Machine-learning estimates, not calculations

compound  case  functional  remark  (-/+) charge transition level above the VBM [eV]
gallium(III) arsenide (GaAs)  Be–F complex (Be_Ga–F_As)  ML-predicted HSE06  shallow levels aren't counted  0.99